Estimated by a model fitted to DFT

Q: What does surrogate r2SCAN+rVV10 give for HoS (100) (Fm-3m) on top of RbBr (100) (Fm-3m) (remark: this method failed a lab check: work of separation)?
A: The work of separation is 0.4 J/m^2.

Task: estimate the surrogate r2SCAN+rVV10 result for Re (10-10) (P63/mmc) on top of Ta2Se (001) (P4/nmm).
Answer: work of separation 1.5 J/m^2

Q: What does surrogate r2SCAN+rVV10 give for Pm-3m ErMg(100) on Fd-3m SrPd2(110)?
A: The work of separation is 3 J/m^2.

Q: What does surrogate r2SCAN+rVV10 give for the CoAl (110)/VN (110) interface (remark: this method has passed no lab check, and failed one on pairs that react)?
A: The work of separation is 3.6 J/m^2.

Q: What does surrogate r2SCAN+rVV10 give for P4/mmm MnPt(001) on I4/mmm In(001)?
A: The work of separation is 2.6 J/m^2.

Q: What does surrogate r2SCAN+rVV10 give for Pm-3m PdCu3(110) on I41/a BaMoO4(101) (remark: this method failed a lab check: work of separation)?
A: The work of separation is 0.9 J/m^2.

Task: estimate the surrogate r2SCAN+rVV10 result for Cmcm NbB(111) on Pnma Co2Si(101).
Answer: work of separation 5.4 J/m^2

Task: estimate the surrogate r2SCAN+rVV10 result for TiGa3 (101) (I4/mmm) on top of Ti2N (110) (P42/mnm).
Answer: work of separation 3.9 J/m^2

Task: estimate the surrogate r2SCAN+rVV10 result for TbMg (110) (Pm-3m) on top of CoAl (110) (Pm-3m).
Answer: work of separation 2.7 J/m^2

Task: estimate the surrogate r2SCAN+rVV10 result for YbPd (111) (Pm-3m) on top of NbB2 (0001) (P6/mmm).
Answer: work of separation 3.7 J/m^2

Q: What does surrogate r2SCAN+rVV10 give for KZnF3 (100) (Pm-3m) on top of MoSe2 (0001) (P63/mmc)?
A: The work of separation is 0.4 J/m^2.

Q: What does surrogate r2SCAN+rVV10 give for I4/mmm Ca4Bi2O(001) on P-3m1 CaZn2P2(0001)?
A: The work of separation is 0.8 J/m^2.

Q: What does surrogate r2SCAN+rVV10 give for Pnnm CrB4(001) on Fd-3m SrPd2(111)?
A: The work of separation is 2.5 J/m^2.

Q: What does surrogate r2SCAN+rVV10 give for PdHg (101) (P4/mmm) on top of CsAgO (110) (I4/m) (remark: this method failed a lab check: work of separation)?
A: The work of separation is 0.6 J/m^2.

Q: What does surrogate r2SCAN+rVV10 give for Pd4S (100) (P-421c) on top of Bi2SiO5 (100) (Cmc21) (remark: this method failed a lab check: work of separation)?
A: The work of separation is 1.7 J/m^2.

Q: What does surrogate r2SCAN+rVV10 give for R-3 Mo3Te4(10-11) on R-3m BaSiF6(10-10) (remark: this method failed a lab check: work of separation)?
A: The work of separation is 0.4 J/m^2.

Task: estimate the surrogate r2SCAN+rVV10 result for TiAl3 (001) (I4/mmm) on top of Au (110) (Fm-3m).
Answer: work of separation 3.1 J/m^2

Q: What does surrogate r2SCAN+rVV10 give for Fm-3m RbF(100) on F-43m InAs(100)?
A: The work of separation is 0.4 J/m^2.

Task: estimate the surrogate r2SCAN+rVV10 result for GeO2 (10-11) (P3121) on top of LiI (110) (Fm-3m).
Answer: work of separation 0.9 J/m^2

Task: estimate the surrogate r2SCAN+rVV10 result for ZnTe (110) (F-43m) on top of CuCrO2 (1-102) (R-3m).
Answer: work of separation 0.8 J/m^2

Task: estimate the surrogate r2SCAN+rVV10 result for the Al (111)/B-terminated YB2 (0001) interface (remark: this method has passed no lab check, and failed one on pairs that react).
Answer: work of separation 3.8 J/m^2

Q: What does surrogate r2SCAN+rVV10 give for NdCd (110) (Pm-3m) on top of SrRuO3 (100) (Pnma)?
A: The work of separation is 3.6 J/m^2.

Task: estimate the surrogate r2SCAN+rVV10 result for WC (10-10) (P-6m2) on top of TiO2 (100) (P42/mnm) (remark: this method failed a lab check: work of separation).
Answer: work of separation 0.8 J/m^2

Q: What does surrogate r2SCAN+rVV10 give for Cu3Au (111) (Pm-3m) on top of Ge2ON2 (010) (Cmc21) (remark: this method failed a lab check: work of separation)?
A: The work of separation is 1.7 J/m^2.